Formula; Symmetry; System; Method; Remark; Result
AlxGa1−xAs (x = 0.5)/Al0.375Ga0.625As0.75Sb0.25, pseudomorphic on Al0.5Ga0.5As(001); -; -; ML-HSE06 + spin-orbit coupling; this method failed a lab check; CBO (Al0.375Ga0.625As0.75Sb0.25 − Al0.5Ga0.5As) -0.03 eV
amorphous Zn71In29 oxide; -; -; ML-r²SCAN+rVV10; a learned potential made the glass; mass density 6.04 g/cm^3
FeTi4As6O24; P-1; temperature: 300 K; ML-r²SCAN+U; -; monoisotopic lattice thermal conductivity 2.18 W/(m·K)
BeSc on amorphous SiO2; -; -; ML-r2SCAN meta-GGA; "a learned potential made the glass; this method failed a lab check"; effective work function 3.30 eV
In3CoMg2; Cmcm; -; ML-r2SCAN meta-GGA; -; predicted band gap 0.00 eV
Zn2SrTe2O7; C2; -; ML-HSE06 hybrid DFT; -; ε_∞ 3.36
Mg11Mo8; Pnma; -; ML-r2SCAN meta-GGA; -; bulk modulus B 80 GPa
AgCoZrYTe2; P-4m2; -; ML-DD-RSH-CAM with spin-orbit coupling; -; predicted band gap 0.49 eV
AlAs0.5P0.5/Al0.3125Ga0.6875P on In0.125Ga0.875P(001); -; -; ML-HSE06 + spin-orbit coupling; this method failed a lab check; VBO (AlAs0.5P0.5 − Al0.3125Ga0.6875P) -0.08 eV
P63/mmc RhTe(10-10) on R-3m SnSb2Te4(0001); -; -; ML-r²SCAN+rVV10 with HSE06 band edges; this method failed a lab check; n-type barrier height 0.12 eV
In3Y9SiC2; Pm-3m; -; ML-r2SCAN meta-GGA; -; predicted band gap 0.00 eV
YLa3Na4S8; R-3m; -; ML-r²SCAN+rVV10; -; effective mass of electrons 0.67 mₑ
Mg6Hf7(001) surface; I4/mmm; -; ML-RPBE; -; ΔE_H (RPBE) -0.33 eV
interface between Ce(001) and MgAl2O4(001); -; -; ML-r²SCAN+rVV10; this method failed a lab check; interfacial work of separation 0.99 J m⁻²
SnSi3; C2; -; ML-r2SCAN meta-GGA; without LO-TO splitting; ω_max(Γ) 474 cm^-1
La4IrO7; C2/m; -; ML-r2SCAN meta-GGA; -; heat of formation -3.14 eV/atom
Sm2Zr3O8Cl2; Pbcn; -; ML-HSE06 hybrid DFT; 4f levels left out; predicted band gap 5.87 eV
Ti2Sb2S3O8; Cmc21; -; ML-r2SCAN meta-GGA; -; static k value 20.2
Fe3Ga2AlCa3F18; I41/amd; -; ML-r²SCAN+U; without LO-TO splitting; ω_max(Γ) 612 cm^-1
amorphous SiO2/HfO2 interface modified by an oxide layer of 75 at.% Ag and 25 at.% Ga on a cation basis; -; -; ML-r2SCAN meta-GGA; "a learned potential made the glass; this method failed a lab check; the HfO2 is largely crystalline"; ΔV_T -0.795 V
Sr10NiBi3P2Pd25; I-4m2; -; ML-r2SCAN meta-GGA; -; plasma energy 2.21 eV
MnSnVO6; P42nm; -; ML-HSE06, on the structure from r²SCAN+U; -; ε_∞ 6.30
TaLuO4; P-43m; interstitial tantalum, at the allowed chemical potentials that minimize its formation energy; ML-r²SCAN with HSE06 band edges; further charges may be stable; formation energy (E_F = E_g/2) 1.49 eV
TiAlCl6; P-31m; -; ML-r²SCAN+U+rVV10; -; shear elastic modulus 10.7 GPa